Within ML-RPBE, the (11-21) BPtIn surface (P-62m) is found to have a C adsorption energy (RPBE) of 2.84 eV.

Within ML-r²SCAN, amorphous 38.9Nb2O5·61.1HfO2 (remark: a learned potential made the glass) is found to have a DC dielectric constant of 20.3.